Values estimated by a neural network for materials that may not exist (not simulated directly).

ML-HSE06+SOC run on Cd0.375Mg0.625S0.9375Te0.0625/GaP heterojunction (substrate: GaAs(001)) (remark: this method failed a lab check) finished: conduction band lineup (GaP measured from Cd0.375Mg0.625S0.9375Te0.0625) = 0.0 eV
ML-HSE06+SOC run on GaAs/GaAs0.5Sb0.5 heterojunction (substrate: In0.5Al0.5As(001)) (remark: this method failed a lab check) finished: conduction band lineup (GaAs0.5Sb0.5 measured from GaAs) = 0.3 eV
ML-HSE06+SOC run on Hg0.5Zn0.5S0.625Te0.375/InAs0.1875P0.8125 heterojunction (substrate: GaAs(001)) (remark: this method failed a lab check) finished: conduction band lineup (InAs0.1875P0.8125 measured from Hg0.5Zn0.5S0.625Te0.375) = 0.4 eV
ML-HSE06+SOC run on Al0.75Ga0.25As0.1875Sb0.8125/In0.75Ga0.25As0.5625Sb0.4375 on InAs(001) (remark: this method failed a lab check) finished: conduction band lineup (In0.75Ga0.25As0.5625Sb0.4375 measured from Al0.75Ga0.25As0.1875Sb0.8125) = -1.1 eV
ML-HSE06+SOC run on CdSe/Cd0.5Mg0.5S0.5Se0.5 on InP(001) (remark: this method failed a lab check) finished: conduction band lineup (Cd0.5Mg0.5S0.5Se0.5 measured from CdSe) = 0.7 eV
ML-HSE06+SOC run on In0.6875Ga0.3125As/In0.75Al0.25As heterojunction (substrate: InP(001)) (remark: this method failed a lab check) finished: conduction band lineup (In0.75Al0.25As measured from In0.6875Ga0.3125As) = 0.3 eV
ML-HSE06+SOC run on Zn0.8125Cd0.1875Se/In0.1875Ga0.8125As heterojunction (substrate: GaAs(001)) (remark: this method failed a lab check) finished: conduction band lineup (In0.1875Ga0.8125As measured from Zn0.8125Cd0.1875Se) = -0.1 eV
ML-HSE06+SOC run on Al0.5625Ga0.4375As/AlAs on GaAs0.875Sb0.125(001) (remark: this method failed a lab check) finished: conduction band lineup (AlAs measured from Al0.5625Ga0.4375As) = -0.2 eV
ML-HSE06+SOC run on In0.3125Ga0.6875As0.375P0.625/GaAs0.6875P0.3125 heterojunction (substrate: In0.0625Ga0.9375As(001)) (remark: this method failed a lab check) finished: conduction band lineup (GaAs0.6875P0.3125 measured from In0.3125Ga0.6875As0.375P0.625) = 0.1 eV
ML-HSE06+SOC run on In0.5625Al0.4375As/In0.25Al0.75As0.1875Sb0.8125 heterojunction (substrate: In0.75Al0.25As(001)) (remark: this method failed a lab check) finished: conduction band lineup (In0.25Al0.75As0.1875Sb0.8125 measured from In0.5625Al0.4375As) = 0.7 eV
ML-HSE06+SOC run on Ga0.1875Al0.8125As/Si0.0625Ge0.90625Sn0.03125 heterojunction (substrate: Ge(110)) (remark: this method failed a lab check) finished: conduction band lineup (Si0.0625Ge0.90625Sn0.03125 measured from Ga0.1875Al0.8125As) = -0.1 eV
ML-HSE06+SOC run on Zn0.375Cd0.625Se/InAs heterojunction (substrate: GaSb(001)) (remark: this method failed a lab check) finished: conduction band lineup (InAs measured from Zn0.375Cd0.625Se) = -0.5 eV